Estimates, from a fitted model

For each compound: ML-estimated incompressibility [GPa]; ML-estimated Debye temperature [kelvins]; ML-estimated enthalpy of formation ΔH_f [eV atom⁻¹]; ML-estimated Young's modulus [GPa]
Sr8K3FeCu4O20, 77, 349, -2.04, 91
Li4ZnCo2Cl10, 28.4, 265, -1.59, 33.6
Sm2Pt2O7 (space group Fd-3m), 210, 419, -2.20, 225
YCr2Sn, 84, 307, -0.30, 109
Ta0.8W0.2B, 316, 562, -0.77, 543
Ni2Mo3C0.4N0.6, 342, 506, -0.18, 352
YbNO4 (space group I41/amd), 81, 346, -1.74, 86
Cu2Se5, 43.6, 222, -0.08, 51